(131)-oriented MgCd5O6 surface [C2/m, No. 12], from the bulk band edges; ML-r2SCAN meta-GGA; ionization energy: 4.97 eV
AgCuFe2Se4 [P-1], (10-1) surface, from the bulk band edges; ML-HSE06 hybrid DFT; ionization energy: 6.05 eV
Na2MnO3 [C2/m], (11-1) surface, from the bulk band edges; ML-HSE06 hybrid DFT; ionization energy: 5.38 eV
Ba4Zr3S10 [I4/mmm], (001) surface, from the bulk band edges; ML-HSE06 hybrid DFT; ionization energy: 4.73 eV
(10-1)-oriented Ag2MnCr2S6 surface [C2/m, No. 12], from the bulk band edges; ML-r2SCAN meta-GGA; ionization energy: 5.84 eV
(11-2)-oriented NiPS3 surface [C2/m, No. 12], from the bulk band edges; ML-r2SCAN+rVV10; ionization energy: 6.17 eV
Sc2Si2Bi2AuO11 [P21/c], (010) surface, from the bulk band edges; ML-HSE06 hybrid DFT; ionization energy: 6.70 eV
Rb2NaMnF6 [C2/m], (100) surface, from the bulk band edges; ML-r2SCAN+U; ionization energy: 4.77 eV
KSH [I4/m], (001) surface, from the bulk band edges; ML-HSE06 hybrid DFT; ionization energy: 5.39 eV
(11-1)-oriented Fr5InTe4 surface [C2/m, No. 12], from the bulk band edges; ML-HSE06 hybrid DFT; ionization energy: 3.76 eV
ZnTeS3 [Pnma], (001) surface, from the bulk band edges; ML-HSE06 hybrid DFT; ionization energy: 6.07 eV
Sc2VO4 [C2/m], (010) surface, from the bulk band edges; ML-r2SCAN+U; ionization energy: 2.93 eV
(100)-oriented Ag5(PO4)Te surface [P4/nmm, No. 129], from the bulk band edges; ML-r2SCAN meta-GGA; ionization energy: 5.10 eV
(312)-oriented CaGa2VO6 surface [C2/c, No. 15], from the bulk band edges; ML-r2SCAN meta-GGA; ionization energy: 5.71 eV
WMo2O6 [P42/mnm], (100) surface, from the bulk band edges; ML-r2SCAN+U; ionization energy: 6.65 eV
(110)-oriented Be2Zn3Te2S3 surface [F-43m, No. 216], from the bulk band edges; ML-HSE06 hybrid DFT; ionization energy: 5.80 eV